Estimates, from a fitted model

ML-estimated refractive index
AsH₆C₃SN₂O₄ (P2₁/c, No. 14): 1.76
BiLiSe₂: 3.56
Mg₂Ge₀.₀₃Si₀.₉₇ (Fm3̄m, No. 225): 4.39
Mg3FeRuO4F5: 1.78
LiMgF₃: 1.39
CdSb₂O₂F₈: 1.52
NaKSeO₄: 1.52
NiCd₃Cs₇I₁₅: 1.89
ScLaK₂Si₃O₁₀: 1.70
Sc0.26Al0.74N: 2.22
Rb3CoNF4O3: 1.48
Fe₄In₂S₉: 3.07
Cs2CuCl4(H2O)2: 1.64
FeSiS₃: 2.56
Dy₂Se₂O₇: 1.89
Ni₂Cr₃K₂O₁₂: 1.96
H8CuBr4N2: 1.85
AgC₂O₂N₂H₄Br: 1.79
Re₃Mn₃As₁₄: 4.50
SrSi₂PbO₆: 1.84
GaK₅CsBr₃F₂₄: 1.42
In2O7Rb2Rh2: 2.19
BeV2O6: 2.07
CoNa₃F₆: 1.40